Surrogate-model predictions

Formula  System  Functional  Migration barrier [eV]
ordered crystalline InGaZnO4  scandium hopping between interstitial positions, 1+ charge state  surrogate r²SCAN  1.1